compound	space group	case	method	remark	transition level above valence band (0/-1) [eV]
rhombohedral copper indium oxide	R3̄m	Mg at the In position	ML-r2SCAN with HSE06 band edges	further charges may be stable	0.28
Ge(SeO3)2	Pa-3	interstitial H	ML-HSE	further charges may be stable	4.15
orthorhombic Ca₂MgBi₂	Cmc2₁	Bi self-interstitial	ML-r2SCAN+rVV10 with HSE06 band edges	further charges may be stable	0.36
triclinic In₂Sb₁₀Se₁₅	P1̄	Sb on the Se site	ML-r2SCAN+rVV10 with HSE06 band edges	further charges may be stable	0.18
Li2CaSnS4	I-42m	interstitial Pd	ML-r2SCAN+rVV10 with HSE06 band edges	further charges may be stable	2.53
FrIn3	I-4m2	In vacancy	ML-r2SCAN with HSE06 band edges	further charges may be stable	0.02
monoclinic CaTe₂S₅	P2₁/c	P at the S position	ML-HSE	further charges may be stable	1.03
orthorhombic BaMg₂ZnSe₄	Cmcm	vacant Se site	ML-r2SCAN+rVV10 with HSE06 band edges	further charges may be stable	2.53
tetragonal Ag₂BeSiS₄	I4̄	Ag on the Si site	ML-r2SCAN with HSE06 band edges	further charges may be stable	1.04
triclinic Cs₂Ba₃Y₃Si₁₂N₂₃	P1̄	Y on the N site	ML-PBE0	further charges may be stable	2.88
InBO3	R-3c	Be on B's site	ML-HSE	further charges may be stable	1.08
BaCu2O2	I41/amd	interstitial H	ML-HSE	further charges may be stable	2.02
monoclinic GaAl₂As₃	Cc	Si at the As position	ML-r2SCAN with HSE06 band edges	further charges may be stable	0.16
rhombohedral magnesium metasilicate	R3̄c	interstitial H atom	ML-r2SCAN with HSE06 band edges	further charges may be stable	5.30
tetragonal GdYO₂Cl₂	P4mm	Y on the Cl site	ML-r2SCAN with HSE06 band edges	further charges may be stable	4.94
Rb3YV2O8	P-3m1	interstitial O	ML-DD-RSH-CAM	further charges may be stable	4.69
HfSiO4	I41/amd	Al on Si's site	ML-PBE0	further charges may be stable	1.12
TlCr4VS8	Cm	W on Tl's site	ML-HSE	further charges may be stable	1.52
PtP2	Pa-3	Al on P's site	ML-r2SCAN with HSE06 band edges	further charges may be stable	0.13
monoclinic CdAu₂F₁₂	C2/c	Cd on the Au site	ML-r2SCAN with HSE06 band edges	further charges may be stable	2.59
trigonal molybdenum sulfide selenide	P3̄m1	N at the S position	ML-r2SCAN+rVV10 with HSE06 band edges	further charges may be stable	0.22
cubic Ni₂NF	Fd3̄m	O at the F position	ML-HSE	further charges may be stable	0.58
orthorhombic Cu₂SiSeS₂	Imm2	Mg at the Se position	ML-r2SCAN with HSE06 band edges	further charges may be stable	0.83
tetragonal DyCuOTe	P4/nmm	vacant Cu site	ML-r2SCAN with HSE06 band edges	further charges may be stable; 4f levels left out	0.00
monoclinic BaAgScSe₃	P2₁/m	Rb at the Ba position	ML-r2SCAN+rVV10 with HSE06 band edges	further charges may be stable	0.04
trigonal Mg₂Al₂Se₅	P3̄m1	Pd at the Mg position	ML-DD-RSH-CAM	further charges may be stable	1.79
trigonal InHfSbO₆	P3̄1c	Mg at the In position	ML-r2SCAN with HSE06 band edges	further charges may be stable	1.12
orthorhombic strontium zinc oxide	Pnma	Ni at the Zn position	ML-DD-RSH-CAM	further charges may be stable	4.91
orthorhombic TiSn₃O₈	Immm	Al at the Sn position	ML-r2SCAN with HSE06 band edges	further charges may be stable	0.70
monoclinic InSiS₃	C2/m	As at the S position	ML-r2SCAN+rVV10 with HSE06 band edges	further charges may be stable	0.86
zinc-blende ZnTe	-	vacant Te site	ML-DD-RSH-CAM	further charges may be stable	1.90
tetragonal Cu₂InGaS₄	I4̄	Sn at the In position	ML-r2SCAN with HSE06 band edges	further charges may be stable	1.52